These calculated values have been blurred a little, so none is exact

quartz-type GeO2, nearest-neighbor pair of Y substituting for Ge and N at an O site; approximate HSE06 (remark: N_O–Y_Ge can rearrange into a lower defect; Y_Ge can rearrange into a lower defect); pair binding energy at total charge -2: -0.66 eV
3C-SiC, B on the C sublattice with B substituting for C as its nearest neighbour; approximate HSE06; binding energy (positive if they attract) (B_C(0) + B_C(0) → B_C–B_C(0)): 0.8 eV
HfZrO4 (space group Pc), C on O's site next to W on Hf's site, an ordered alloy; approximate HSE06 (remark: the host may rearrange around C_O–W_Hf(+6); C_O–W_Hf(+6) may not be converged); transition level above valence band (+6/0): 2.16 eV
cubic GaAs, As_Ga-V_Ga complex; approximate HSE06 (remark: As_Ga–v_Ga can rearrange into a lower defect); transition level above valence band (-1/-2): 1.62 eV
monoclinic ZrO2 (space group P21/c), Sc_Zr-H_i pair; approximate HSE06; binding energy in the neutral charge state: 5.19 eV
alpha-quartz SiO2, Ga replacing a Si atom beside Ga in place of one Si atom; approximate HSE06 (remark: the host may rearrange around Ga_Si–Ga_Si(+1)); (+1/0) level measured from the valence band maximum: 0.47 eV
hafnon, HfSiO4, Hf vacancy; approximate HSE06 (remark: v_Hf(-4) may not be converged); -2/-4 level relative to the VBM: 2.29 eV
rutile SnO2, In-on-Sn substitution and substitutional N on the O site on neighbouring sites; approximate HSE06; binding energy (positive if they attract) (In_Sn(-1) + N_O(0) → In_Sn–N_O(-1)): 0.01 eV
wurtzite GaN, nearest-neighbor pair of O in place of one N atom and a F atom occupying a N site; approximate HSE06; binding energy at E_F = the conduction band's bottom: 0.23 eV
cubic Y2O3 (space group Ia-3), nearest-neighbor pair of Hf at an Y site and Hf substituting for Y; approximate HSE06; binding energy (attraction positive) for Hf_Y(0) + Hf_Y(+1) → Hf_Y–Hf_Y(+1): 0 eV
WSe2, diffusing S interstitials in the 0 charge state, bulk 2H; approximate HSE06; hopping barrier for long-range diffusion (within the (0 0 1) plane): 0.76 eV
zircon, ZrSiO4, P_Si-P_Si pair; approximate HSE06; association energy for P_Si(+1) + P_Si(+1) → P_Si–P_Si(+2): -0.72 eV
β-Si3N4 (space group P63/m), complex of germanium substituting for silicon and substitutional silicon on the nitrogen sublattice; approximate HSE06 (remark: Ge_Si–Si_N(+1) can rearrange into a lower defect; the host may rearrange around Ge_Si–Si_N(+1); Ge_Si–Si_N can rearrange into a lower defect); +1/-1 thermodynamic level below the CBM: 3.45 eV
wurtzite ZnO, Li_Zn-V_Zn pair; approximate HSE06 (remark: Li_Zn–v_Zn(+1) can rearrange into a lower defect); ε(+1/0) referenced to the valence band edge: -0.36 eV
cubic BAs, Si atom occupying an As site beside a Si atom occupying an As site; approximate HSE06; -1/-2 level, VBM-referenced: 0.58 eV
wurtzite AlN (space group P63mc), 1NN complex of O on the N sublattice with S occupying one N site; approximate HSE06; energy released by the reaction O_N(+1) + S_N(+1) → O_N–S_N(+2): 0.2 eV
bulk 2H-MoS2, vacancy left by a missing Mo atom immediately neighbouring C occupying one S site; approximate HSE06 (remark: C_S–v_Mo can rearrange into a lower defect); binding energy (attraction positive) for C_S(0) + v_Mo(-1) → C_S–v_Mo(-1): 2.53 eV
monoclinic HfO2 (space group P21/c), interstitial copper beside barium substituting for hafnium; approximate HSE06; ε(-1/-3) measured down from the conduction band edge: 0.03 eV
β-Ga2O3, nearest-neighbour pair of a single N atom replacing O and the Ga vacancy; approximate HSE06 (remark: N_O–v_Ga can rearrange into a lower defect; v_Ga(+1) can rearrange into a lower defect; the host may rearrange around v_Ga(+1); v_Ga can rearrange into a lower defect); binding energy of the complex formed via N_O(+3) + v_Ga(+1) → N_O–v_Ga(+4): 6.72 eV
silicon, Al_Si substitutional defect next to B occupying one Si site; approximate HSE06; reaction energy gain for Al_Si(-1) + B_Si(-1) → Al_Si–B_Si(-2): -0.52 eV
cubic CdTe, Na at a Cd site next to a missing Cd atom; approximate HSE06; pair binding energy for a Fermi level at the conduction band's bottom: -0.45 eV
InP (space group F-43m), +3 state of mobile interstitial B, zinc-blende; approximate r2SCAN (remark: The lowest form's or the saddle's largest moves, in the smaller cell and then in HSE06, add up to over 0.8 Å, so HSE06's value is less sure); hopping barrier for long-range diffusion (in all three dimensions): 1.01 eV
MgO, interstitial As with charge -1, rock-salt; approximate HSE06; kinetic barrier to long-range diffusion (in all three dimensions): 0.99 eV
bcc Ta, Ge_Ta + V_Ta complex; approximate r2SCAN; energy barrier for diffusion (excluding formation) (in all three dimensions): 0.82 eV
litharge-type SnO, -1 state of interstitial As atoms; approximate r2SCAN; energy barrier for diffusion (excluding formation) (within the (0 0 1) plane): 0.88 eV
cuprite Cu2O, Cl atom occupying an O site next to Mg substituting for Cu; approximate HSE06 (remark: Cl_O–Mg_Cu can rearrange into a lower defect); +2/+1 transition level relative to the CBM (downward): 0.91 eV
bulk hexagonal BN, vacant B site beside a N atom occupying a B site; approximate HSE06 (remark: N_B–v_B(+3) can rearrange into a lower defect; a lower state of N_B–v_B(+3) may be missing; N_B–v_B(+3) may not be converged; N_B(+2) may not be converged; v_B can rearrange into a lower defect); binding energy of the +3 complex: 3.76 eV
cubic diamond (C), N on C's site next to O on C's site; approximate HSE06; binding energy (positive if they attract) (Fermi level at the valence band's top): 1.28 eV
CoSi2 (space group Fm-3m), carbon migration by the interstitial mechanism, fluorite-type; approximate r2SCAN (remark: The final single points moved r2SCAN's barrier by -0.31 eV, so it depends on the k-points, or on which electronic state a run finds; In r2SCAN a form with the displaced host atom further from the guest, or the host further rearranged, lies up to 0.5 eV below the lowest compact form); energy barrier for diffusion (excluding formation) (at least along [0 1 1]): 1.18 eV
corundum (Al2O3), F_O-Ga_Al complex; approximate HSE06; binding energy of the pair in charge state +1: 0.32 eV
InGaAs2, interstitial Mg atom carrying total charge +2, ordered zinc-blende; approximate r2SCAN; migration enthalpy (within the (0 0 1) plane): 0.42 eV
ZnS, N on interstitial sites with charge -1, zinc-blende; approximate HSE06; long-range migration barrier (in all three dimensions): 1.62 eV